Throughout this document, values are a machine-learned model's estimates of what the named functional would produce, not calculations or measurements. Some random noise has been added.

In estimated HSE06, the binding energy (neutral pair relative to its separate neutral parts, positive if bound) associated with Hf0.5Zr0.5O2 in hafnia's polar orthorhombic form, with Hf and Zr in alternate (001) planes containing interstitial Ta and an extra S atom between lattice sites as nearest neighbours is about 4.93 eV.
Q: What is the estimated HSE06 pair binding energy for the first-neighbour pair formed by the Sc_i defect and a vacant O site in anatase TiO2 (remark: all defects neutral)? A: about -0.2 eV.
Applied to the 1NN complex of an interstitial Au atom with one B atom in an interstitial position in quartz-type GeO2, estimated HSE06 gives the neutral-state binding energy as about 2.3 eV.
With exchange and correlation described by estimated HSE06, the binding energy (drop in energy from two distant neutral defects to one neutral pair) for a complex of the Na_i defect and an extra Nb atom between lattice sites at nearest-neighbour separation in hexagonal La2O3 is about 1.11 eV.
Our estimated HSE06 estimate of the defect-pair binding energy for one Pd atom in an interstitial position with a single Pt interstitial as its nearest neighbour in litharge-type SnO (remark: all defects neutral) is 1.1 eV.
This section concerns an extra Sc atom between lattice sites and an interstitial F atom side by side in fluorite CaF2 (remark: all defects neutral), whose binding energy in estimated HSE06 is 7.0 eV.
In this work, the pair binding energy for an adsorbed Zn atom directly beside one Mg atom in place of a host Te atom in monolayer MoTe2 (remark: all defects neutral) at the estimated HSE06 level is 1.6 eV.
